{"formula": "Hg12PrNaSe5S9", "sg": "P21", "case": "(100) facet, from the bulk band edges", "xc": "ML-HSE06", "remark": "4f levels left out", "ionization energy [eV]": 5.9}
{"formula": "Ba3Al2O5F2", "sg": "I4/mmm", "case": "(001) surface, from the bulk band edges", "xc": "ML-r2SCAN", "ionization energy [eV]": 3.1}
{"formula": "SrCaMgSbBi", "sg": "Cmc21", "case": "(010) surface, from the bulk band edges", "xc": "ML-r2SCAN+rVV10", "ionization energy [eV]": 2.8}
{"formula": "In2Ca3P4", "sg": "C2/c", "case": "(30-1) facet, from the bulk band edges", "xc": "ML-r2SCAN", "ionization energy [eV]": 4.0}
{"formula": "hafnon (hafnium(IV) silicate)", "case": "(101) facet, from the bulk band edges", "xc": "ML-r2SCAN", "ionization energy [eV]": 6.4}
{"formula": "Na9DyBiP3Pd", "sg": "P23", "case": "(211) facet, from the bulk band edges", "xc": "ML-HSE06", "remark": "4f levels left out", "ionization energy [eV]": 2.9}
{"formula": "MoMg3O6", "sg": "R-3", "case": "(01-12) facet, from the bulk band edges", "xc": "ML-HSE06", "ionization energy [eV]": 7.1}
{"formula": "NaLiZnTe2", "sg": "I-4m2", "case": "(001) surface, from the bulk band edges", "xc": "ML-r2SCAN", "ionization energy [eV]": 3.8}
{"formula": "Al4BaO7", "sg": "C2/c", "case": "(20-1) facet, from the bulk band edges", "xc": "ML-HSE06", "ionization energy [eV]": 7.0}
{"formula": "SnTi2O5", "sg": "Pmmn", "case": "(021) facet, from the bulk band edges", "xc": "ML-HSE06", "ionization energy [eV]": 6.1}
{"formula": "C8H10MnN12", "sg": "P-1", "case": "(001) surface, from the bulk band edges", "xc": "ML-r2SCAN+rVV10", "ionization energy [eV]": 4.6}
{"formula": "C16H14N2O4Sr", "sg": "C2/c", "case": "(110) facet, from the bulk band edges", "xc": "ML-HSE06", "ionization energy [eV]": 6.2}